Calculated results with some random noise added

At the approximate HSE06 level, Ta at a site normally held by Hf directly beside Sr occupying one Hf site in monoclinic HfO2 (remark: the host may rearrange around Sr_Hf(0)) shows a neutral binding energy of 3.06 eV. At the approximate HSE06 level, the Hf_Si substitutional defect and an interstitial O atom side by side in α-quartz SiO2 shows a transition level above valence band (-1/-2) of 4.81 eV.